Surrogate-model predictions

wurtzite GaN, interstitial Ag carrying total charge +2 by ML-r2SCAN => migration barrier 0.81 eV
α-Al2O3, Nb on Al's site next to interstitial Ni by estimated HSE06 => binding energy (positive if they attract) (Nb_Al(+2) + Ni_i(+2) → Nb_Al–Ni_i(+4)) -1.53 eV
Y2O3 in Ia-3, As_O with a neighbouring V_O in the -1 charge state, bixbyite by ML-estimated HSE06 => migration enthalpy 2.91 eV
monoclinic ZrO2, complex of a C interstitial and a Cr atom at an interstitial site by ML-predicted HSE06 (remark: shallow levels aren't counted) => distance of the +6/+5 level below the conduction band 3.05 eV
anatase TiO2 in I41/amd, nearest-neighbour configuration of Te on the O sublattice and Hf on the Ti sublattice by estimated HSE06 => neutral-state association energy -0.12 eV
monoclinic HfO2, magnesium atom occupying a hafnium site next to an extra, interstitial iron atom by ML-predicted HSE06 (remark: shallow levels aren't counted) => energy of the +3/+2 transition above the valence band top 0.04 eV
3C-SiC in F-43m, Cl on Si's site next to interstitial F by estimated HSE06 => binding energy of the complex formed via Cl_Si(+1) + F_i(-1) → Cl_Si–F_i(0) 1.67 eV
alpha-quartz SiO2 in P3221, Nb on the Si sublattice and a single F interstitial on neighbouring sites by surrogate HSE06 => association energy for Nb_Si(+1) + F_i(-1) → Nb_Si–F_i(0) 2.06 eV
wurtzite AlN in P63mc, nearest-neighbor pair of a C_i interstitial and an aluminum vacancy by ML-HSE06 => pair binding energy for a Fermi level at the valence band's top 3.44 eV
zinc-blende CdTe, W in place of one Cd atom paired with a H_i interstitial by ML-predicted HSE06 => complex binding energy, W_Cd(+2) + H_i(+1) → W_Cd–H_i(+3) -0.45 eV
BN, +2 state of the Ru interstitial, hexagonal by ML-estimated r2SCAN => hopping barrier for long-range diffusion 0.62 eV
GaP in F-43m, diffusing Re interstitials carrying total charge +1, zinc-blende by surrogate r2SCAN => rate-limiting migration barrier 1.19 eV